Surrogate-model predictions

When Be on C's site next to interstitial Co in C (Fd-3m) is calculated with surrogate hybrid DFT (HSE06), the association energy (positive means attraction) for Be_C^{0} + Co_i^{+1} ⇌ (Be_C-Co_i)^{+1} is 2.59 eV. When a substitutional Nb impurity at the Hf site paired with a substitutional Li impurity at the Hf site in m-HfO2 is calculated with surrogate hybrid DFT (HSE06), the association energy (positive means attraction) for Li_Hf^{-3} + Nb_Hf^{0} ⇌ (Li_Hf-Nb_Hf)^{-3} is 0.23 eV. We ran estimated hybrid DFT (HSE06) on the Cr interstitial paired with a substitutional Si impurity at the W site in 2H-WSe2 and found that its association energy (positive means attraction) for Si_W^{-2} + Cr_i^{+2} ⇌ (Si_W-Cr_i)^{0} is 2.19 eV. We ran ML-predicted hybrid DFT (HSE06) on the Cu interstitial paired with a substitutional S impurity at the N site in wurtzite GaN (P63mc, no. 186) and found that its association energy (positive means attraction) for S_N^{+1} + Cu_i^{-1} ⇌ (S_N-Cu_i)^{0} is 0.81 eV. When a substitutional Ti impurity at the Ga site paired with a substitutional Fe impurity at the Ga site in beta-Ga2O3 (C2/m, no. 12) is calculated with ML-estimated hybrid DFT (HSE06), the association energy (positive means attraction) for Fe_Ga^{0} + Ti_Ga^{0} ⇌ (Fe_Ga-Ti_Ga)^{0} is 0.29 eV. When the Fe interstitial paired with a substitutional C impurity at the Si site in quartz (SiO2) (P3221, no. 154) is calculated with ML-hybrid DFT (HSE06), the association energy (positive means attraction) for C_Si^{0} + Fe_i^{-1} ⇌ (C_Si-Fe_i)^{-1} is 1.97 eV. When an O interstitial paired with a substitutional Te impurity at the O site in monoclinic ZrO2 is calculated with surrogate hybrid DFT (HSE06), the association energy (positive means attraction) for Te_O^{+4} + O_i^{0} ⇌ (Te_O-O_i)^{+4} is 2.51 eV. When interstitial Co next to interstitial Li in diamond cubic Si (Fd-3m) is calculated with ML-estimated hybrid DFT (HSE06), the association energy (positive means attraction) for Co_i^{0} + Li_i^{+1} + e⁻ ⇌ (Co_i-Li_i)^{0} is 0.27 eV. When the Na interstitial paired with a vacancy on the Ga sublattice in monoclinic InGaZnO4 (P2/m, no. 10) (ordered alloy structure) is calculated with ML-estimated hybrid DFT (HSE06), the association energy (positive means attraction) for Fermi energy at mid-gap is 2.02 eV. We ran ML-hybrid DFT (HSE06) on Mg on Ti's site next to interstitial Cu in anatase TiO2 (I41/amd) and found that its association energy (positive means attraction) for Mg_Ti^{+1} + Cu_i^{+2} ⇌ (Mg_Ti-Cu_i)^{+3} is 0.23 eV. We ran ML-estimated hybrid DFT (HSE06) on Ti on In's site next to interstitial In in bixbyite In2O3 (Ia-3) and found that its association energy (positive means attraction) for Ti_In^{+1} + In_i^{+1} ⇌ (Ti_In-In_i)^{+2} is 0.18 eV. We ran surrogate hybrid DFT (HSE06) on the Li interstitial paired with a substitutional Re impurity at the C site in 3C-SiC and found that its association energy (positive means attraction) for Re_C^{+2} + Li_i^{+1} ⇌ (Re_C-Li_i)^{+3} is -0.48 eV.